Rough figures, taken from calculations and perturbed at random

2H-WS2 (space group P63/mmc), complex of Ta in place of one W atom and a W vacancy | approximate HSE06 | binding energy of the -1 complex: 0.81 eV
polar orthorhombic HfO2, O vacancy paired with N on the O sublattice at nearest-neighbour distance | approximate HSE06 (remark: a level of N_O–v_O may be missing) | fixed-charge binding energy for N_O(-1) + v_O(0) → N_O–v_O(-1): 0.01 eV
ZrSiO4, interstitial Ar in charge state 0, zircon-type | approximate r2SCAN (remark: In r2SCAN a form with the displaced host atom further from the guest, or the host further rearranged, lies up to 0.2 eV below the lowest compact form) | migration barrier (along [0 0 1]): 0.22 eV
α-Al2O3, one C atom in place of a host Al atom and the H interstitial on neighbouring sites | approximate HSE06 (remark: C_Al–H_i(-2) has rearranged away from the named sites) | binding energy (positive if they attract) (C_Al(-1) + H_i(-1) → C_Al–H_i(-2)): 3.81 eV
crystalline InGaZnO4, with Ga and Zn ordered in rows, F_O-Sn_In complex | approximate HSE06 | complex binding energy for total charge +2: -0.65 eV
Hf0.5Zr0.5O2 in hafnia's polar orthorhombic form, with Hf and Zr in alternate (001) planes, W_Hf-V_O pair | approximate HSE06 | fixed-charge binding energy (q = +3): 0.02 eV
fcc Ag, vacancy-assisted Ga on Ag sites (with V_Ag) | approximate r2SCAN | energy barrier for diffusion (excluding formation) (in all three dimensions): 0.49 eV
wurtzite GaN, substitutional Fe on the Ga site and the V_Ga defect side by side | approximate HSE06 | charge-neutral pair binding energy: -0.29 eV
C-type Y2O3, Ge_Y-Hf_Y complex | approximate HSE06 (remark: some electrons of Ge_Y(-2) may be the host's own) | energy lowering upon pairing, Ge_Y(-2) + Hf_Y(0) → Ge_Y–Hf_Y(-2): 1.27 eV
TiO2, interstitial Pt atoms [+2], rutile | approximate r2SCAN | kinetic barrier to long-range diffusion (along [0 0 1]): 0.91 eV
zinc-blende InP, S on P's site next to Si on In's site | approximate HSE06 (remark: at or just beyond a band edge in HSE06) | ε(+1/0) above the valence band maximum: 1.36 eV
rock-salt MgO, Na on the Mg sublattice immediately neighbouring the B-on-Mg substitution | approximate HSE06 | neutral binding energy: 6.16 eV